Task: estimate the ML-r2SCAN meta-GGA result for the largely disordered In3Al/a-HfO2 interface, interfacial oxygen 4.5 nm⁻² (remark: a learned potential made the glass).
Answer: ideal work of separation with unrelaxed surfaces 3.07 J m⁻²

Q: What does ML-r2SCAN meta-GGA give for the Mn3Zr/a-ZrO2 interface (remark: a learned potential made the glass)?
A: The ideal work of separation with unrelaxed surfaces is 3.62 J m⁻².

Task: estimate the ML-r2SCAN meta-GGA result for the Au3Mo/a-HfO2 interface (remark: a learned potential made the glass).
Answer: ideal work of separation with unrelaxed surfaces 0.90 J m⁻²

Q: What does ML-r2SCAN meta-GGA give for Ir3Be on amorphous HfO2 (remark: a learned potential made the glass)?
A: The ideal work of separation with unrelaxed surfaces is 2.72 J m⁻².

Task: estimate the ML-r2SCAN meta-GGA result for the crystalline Zn3Ru/a-ZrO2 interface, interfacial oxygen 4.5 nm⁻² (remark: a learned potential made the glass).
Answer: ideal work of separation with unrelaxed surfaces 2.74 J m⁻²

Task: estimate the ML-r2SCAN meta-GGA result for the Sn3Ti/a-Al2O3 interface, interfacial oxygen 2 nm⁻² (remark: a learned potential made the glass).
Answer: ideal work of separation with unrelaxed surfaces 1.39 J m⁻²

Q: What does ML-r2SCAN meta-GGA give for the AlSi3/a-HfO2 interface (remark: a learned potential made the glass)?
A: The ideal work of separation with unrelaxed surfaces is 2.44 J m⁻².

Task: estimate the ML-r2SCAN meta-GGA result for the PtTi/a-HfO2 interface, interfacial oxygen 4.5 nm⁻² (remark: a learned potential made the glass).
Answer: ideal work of separation with unrelaxed surfaces 3.98 J m⁻²

Q: What does ML-r2SCAN meta-GGA give for ZrBi on amorphous HfO2 (remark: a learned potential made the glass)?
A: The ideal work of separation with unrelaxed surfaces is 1.33 J m⁻².

Q: What does ML-r2SCAN meta-GGA give for the largely disordered Au3Al/a-Al2O3 interface (remark: a learned potential made the glass)?
A: The ideal work of separation with unrelaxed surfaces is 1.48 J m⁻².

Task: estimate the ML-r2SCAN meta-GGA result for AuPb on amorphous Al2O3 (remark: a learned potential made the glass).
Answer: ideal work of separation with unrelaxed surfaces 0.31 J m⁻²

Task: estimate the ML-r2SCAN meta-GGA result for crystalline Hf3YC4 on amorphous ZrO2 (remark: a learned potential made the glass).
Answer: ideal work of separation with unrelaxed surfaces 4.18 J m⁻²